compound, symmetry, system, method, remark, result
RuWSn8, C222, (131) surface, ML-r²SCAN, -, specific surface energy 0.81 J/m^2
tetragonal barium sulphide(001) surface, #130, -, ML-r2SCAN+rVV10, -, ionization potential (IP) 4.38 eV
cubic yttrium tantalum technetium nitride (Y3TaTc2N), #227, -, ML-r²SCAN, -, B0 134 GPa
Ca3LaIn4Ag2Pd6, Pna21, -, ML-r²SCAN, -, estimated VBM–CBM gap 0.00 eV
amorphous S72In6Te22, -, -, ML-r2SCAN+rVV10, a learned potential made the glass, formation energy per atom (E_form) 0.02 eV per atom
orthorhombic plutonium molybdenum oxide (Pu3MoO8), #36, -, ML-r2SCAN+U, -, effective mass of holes 6.0 m0
cubic iron nickel beryllium silicide (FeNiBeSi), #216, -, ML-r²SCAN, -, formation energy -0.35 eV per atom
cubic hafnium tungstate, -, "substitutional Cl impurity at the O site (Cl(O)), Δμ at the growth limit of lowest defect ΔHf", ML-r2SCAN with HSE06 band edges, further charges may be stable, formation energy (EF = Eg/2) 0.05 eV
monoclinic SrSiSeO6, #10, -, ML-G0W0 with spin-orbit coupling, -, estimated VBM–CBM gap 5.87 eV
Hf in hcp Co at 650 K, -, -, ML-r²SCAN, -, free energy of grain boundary segregation -0.67 eV
LaAlO3(11−20) covered by Tl(0001), -, -, ML-r2SCAN+rVV10 with HSE06 band edges, -, Schottky barrier to the conduction band 1.27 eV
trigonal lithium hafnium titanium nitride (Li6HfTi2N6), #147, -, ML-r2SCANh, -, ε(0) 43.7
rhombohedral TiGeCl6, #146, -, ML-r2SCAN+rVV10, -, estimated VBM–CBM gap 1.68 eV
orthorhombic CoNi3 intermetallic, #47, -, ML-PBEsol, -, estimated VBM–CBM gap 0.00 eV
La2NbO4, I-4m2, -, ML-r²SCAN, -, free-carrier plasma frequency 2.40 eV
monoclinic Mg2Cu3Sb2Au, #6, -, ML-r²SCAN, -, resistivity ρ at 300 K 23.9 μΩ-cm
Sn(101)–single-layer PtS2 interface, -, -, ML-r2SCAN+rVV10 with HSE06 band edges, this method failed a lab check, Schottky barrier to the conduction band 0.78 eV
Hg2Ti3O8, C2/c, -, ML-r2SCAN+U, -, electron effective mass m* 1.08 m0
monoclinic magnesium palladium sulfide (MgPdS2), #12, (100)-oriented surface, ML-r²SCAN, -, specific surface energy 0.42 J/m^2
P63/mmc Mg(10-11) on P41212 TeO2(101), -, -, ML-r2SCAN+rVV10 with HSE06 band edges, this method failed a lab check, Schottky barrier to the conduction band 0.98 eV
rhombohedral copper chromium sulfide (CuCr3S6), #148, -, ML-HSE06, -, estimated VBM–CBM gap 0.00 eV
tetragonal LiAgZnSnTe4, #82, H in an interstitial position (H(i)), "an ML model of the study of a defect (r2SCAN+rVV10, against HSE06's band edges)", further charges may be stable, ΔEf of the defect at midgap under optimal growth conditions for its formation 1.71 eV
AuSn(0001) with a hexagonal NbN(10-10) overlayer, -, -, ML-r2SCAN+rVV10, this method failed a lab check, work of separation 1.36 J/m^2
CaF2(111)/InS(010) heterojunction, -, -, ML-r2SCAN+rVV10 with HSE06 band edges, -, band offset VBM(CaF2) − VBM(InS) -4.41 eV